Estimates from a network trained on simulations for real and hypothetical materials (not first-principles results).

| Formula | Space group | System | Method | Remark | Result |
|---|---|---|---|---|---|
| Zn₃Rh₄Sb | Im3̄m | - | ML-r2SCAN meta-GGA | - | predicted bandgap energy 0.00 eV |
| a-BCN:H (13 at.% B, 10 at.% C, 17 at.% N and 60 at.% H, 2.376 g/cc) | - | - | ML-r2SCAN meta-GGA | a learned potential made the glass | static dielectric constant ε0 6.14 |
| Pm-3m RbCaF3(100) on Fm-3m ThO2(110) | - | - | ML-r²SCAN+rVV10 | this method failed a lab check | work per unit area to separate the interface into two free surfaces 1.36 J/m^2 |
| Fm3̄m Al(111) covered by Ama2 Sr₂SnS₄(100) | - | - | ML-r²SCAN+rVV10 | this method failed a lab check | work per unit area to separate the interface into two free surfaces 0.63 J/m^2 |
| CaC₂(301̄) surface | P2/m | - | ML-r2SCAN meta-GGA | - | surface energy γ 0.55 J/m^2 |
| TiTa2Nb2Ni14As | P-4m2 | (112) surface | ML-RPBE | - | O adsorption energy (RPBE) -1.14 eV |
| Ba4In3Ni4IrAu | P3m1 | (01-12) surface | an ML model of the study of adsorption in HSE06+D4 (starting from r²SCAN's structures) | - | ΔE_ads of H (HSE06-D4) -0.81 eV |
| technetium in iridium at 500 K | - | - | ML-r2SCAN meta-GGA | - | grain boundary segregation free energy -0.07 eV |
| Fm-3m SrTe(100) on R-3m CdCN2(01-12) | - | - | ML-r²SCAN+rVV10 with HSE06 band edges | - | barrier height for holes going from SrTe to CdCN₂ 1.14 eV |
| junction between GaAs₁₋ₓPₓ (x = 0.6875) and In₀.₆₈₇₅Al₀.₂₅Ga₀.₀₆₂₅As, pseudomorphic on AlAs₀.₄₃₇₅P₀.₅₆₂₅(001) | - | - | ML-HSE06 with spin–orbit coupling | this method failed a lab check | barrier height for holes going from GaAs₀.₃₁₂₅P₀.₆₈₇₅ to In₀.₆₈₇₅Al₀.₂₅Ga₀.₀₆₂₅As -0.46 eV |
| MnCo₂Si | Fm3̄m | - | ML-GGA-PBEsol | - | bulk resistivity at room temperature 10.6 μΩ-cm |
| WZnSiN₄(001) surface | Pc | from the bulk band edges | ML-r2SCAN meta-GGA | - | ionization potential 6.71 eV |
| Cs2KPuBr6 | Fm-3m | - | ML-r²SCAN+rVV10 | - | hole effective mass mh* 21.7 mₑ |
| CsGaSiTe4 | I-4 | - | ML-r²SCAN+rVV10 | - | formation energy per atom -0.53 eV atom⁻¹ |
| a-Zn–Ge–W–O (16.8 at.% Zn, 12.8 at.% Ge, 7 at.% W and 63.4 at.% O) | - | - | ML-r2SCAN meta-GGA | a learned potential made the glass | static dielectric constant ε0 10.4 |
| P21/c As2Se3(010) on Fm-3m Rb2O(111) | - | - | ML-r²SCAN+rVV10 | this method failed a lab check | work per unit area to separate the interface into two free surfaces 0.38 J/m^2 |
| Fr2K4TiF14 | R32 | (11-23) surface, from the bulk band edges | ML-HSE06 hybrid DFT | - | ionization potential 8.69 eV |
| AgBCa₂O₄ | P3̄m1 | - | ML-r2SCAN meta-GGA | - | hole effective mass mh* 2.72 mₑ |
| Pt₄RhNi₅ | P4/mmm | - | ML-r2SCAN meta-GGA | - | shear modulus G 103 GPa |
| CuAu(101)–BaO(001) (rock salt type) interface | - | - | ML-r²SCAN+rVV10 with HSE06 band edges | - | electron Schottky barrier 1.97 eV |
| a-Al–Si–Mg–Ti–O (23.3 at.% Al, 8.3 at.% Si, 6.7 at.% Mg, 1.2 at.% Ti and 60.6 at.% O) | - | - | an ML model of a learned potential | - | mass density ρm 2.74 g/cm³ |
| Cr₂NdRbO₈ | C2/c | at a temperature of 300 K | ML-r2SCAN meta-GGA | - | lattice thermal conductivity κ_pure of isotopically pure material 1.20 W/m·K |
| Pd₃Ta₂Se₈ | Pbam | Y substituting for Pd (YPd), Δμ at the growth limit of lowest defect ΔHf | ML-r²SCAN with HSE06 band edges | further charges may be stable | E_form (EF at midgap) 1.62 eV |
| HfBiAsO₆ | R3̄c | - | ML-r2SCAN meta-GGA | - | static dielectric constant ε0 42.9 |